## InTaCo2 (Fm-3m)
ML-DFT-r2SCAN results
shear modulus: 96 GPa

## Se52Te30Si18 glass
ML-r²SCAN with HSE06's shift results
remark: a learned potential made the glass; this method failed a lab check
predicted E_Tauc: 1.10 eV

## TiNiTe12Pd2Rh2 (P31m)
ML-r²SCAN+rVV10 results
incompressibility: 51.5 GPa

## PbSnS2 (R3m)
ML-r²SCAN and r²SCAN+rVV10 results
εs: 41.0

## GaAs/Si0.5625Ge0.4375 on Ge(001)
ML-HSE06 + spin-orbit coupling results
remark: this method failed a lab check
band offset VBM(first layer) − VBM(second layer): -0.17 eV

## ZnMnIn4Te8 (P-4), T = 300 K
ML-r²SCAN+rVV10 results
κ_lat without phonon-isotope scattering: 3.08 W/(m K)

## Sr3TaSb3O (Pnma)
ML-r²SCAN and r²SCAN+rVV10 results
optical dielectric constant: 7.89

## GaSi4Sb7Ru12 (R3)
ML-PBEsol + spin-orbit coupling results
resistivity ρ at 300 K: 83 μΩ·cm

## ordered ZnTe0.5Se0.5 (P-4m2), Li_Zn
ML-DFT-HSE06 results
remark: further charges may be stable
(0/−) level relative to the valence band maximum: 0.04 eV

## PbMg7Zn8S16 (P1)
ML-r²SCANh results
predicted E_gap: 2.67 eV

## Tb2UGa6Te5S9 (Pbca)
ML-DFT-r2SCAN results
CBM effective mass: 13.3 m0

## SiO2–Al2O3–Y2O3 glass (75 mol% SiO2, 13.8 mol% Al2O3, 11.2 mol% Y2O3)
ML-DFT-r2SCAN results
remark: a learned potential made the glass
predicted bandgap with tail states: 4.69 eV